A fitted model's guesses for real and hypothetical materials.

When Pnma Ni2Si(001) on Fm-3m CaO(100) is calculated with ML-r2SCAN+rVV10, the shortest nearest-neighbor distance across the interface is 1.8 Å.
We ran ML-r2SCAN+rVV10 on InP(110) on top of MoO3(100) and found that its shortest nearest-neighbor distance across the interface is 2.1 Å.
We ran ML-r2SCAN+rVV10 on ScN(100) on top of TaIrTe4(001) and found that its shortest nearest-neighbor distance across the interface is 3.1 Å.
We ran ML-r2SCAN+rVV10 on hexagonal MoTe2(0001) on top of SrSn(010) and found that its shortest nearest-neighbor distance across the interface is 3.3 Å.
We ran ML-r2SCAN+rVV10 on Fd-3m ZnAl2O4(110) on Pnma Sb2S3(101) and found that its shortest nearest-neighbor distance across the interface is 2.1 Å.
We ran ML-r2SCAN+rVV10 on LaYO3(100) on top of SrMg2N2(10-11) and found that its shortest nearest-neighbor distance across the interface is 2.0 Å.
We ran ML-r2SCAN+rVV10 on P41212 TeO2(100) on P31c Si3N4(10-10) and found that its shortest nearest-neighbor distance across the interface is 1.6 Å.
We ran ML-r2SCAN+rVV10 on InSb(110) on top of InF3(01-12) and found that its shortest nearest-neighbor distance across the interface is 2.1 Å.
We ran ML-r2SCAN+rVV10 on Ti2AlN(0001) on top of hexagonal MoTe2(0001) and found that its shortest nearest-neighbor distance across the interface is 2.7 Å.
We ran ML-r2SCAN+rVV10 on TiSi2(010) (Fddd) on top of hexagonal CdS(11-20) and found that its shortest nearest-neighbor distance across the interface is 2.3 Å.
We ran ML-r2SCAN+rVV10 on Fd-3m Ge(110) on Aea2 Si2CN4(100) and found that its shortest nearest-neighbor distance across the interface is 1.9 Å.
We ran ML-r2SCAN+rVV10 on Sm(0001) on top of ZrOS(110) and found that its shortest nearest-neighbor distance across the interface is 2.4 Å.